Machine-learning estimates, not calculations

We ran surrogate r²SCAN+rVV10 on the C40-type TaSi$_2$ (0001)/Ir (111) interface (remark: this method has passed no lab check, and failed one on pairs that react) and found that its work of separation is 4.99 J/m². When the TiS$_3$ (10$\bar{1}$)/LaYO$_3$ (100) interface is calculated with surrogate r²SCAN+rVV10, the work of separation is 0.79 J/m².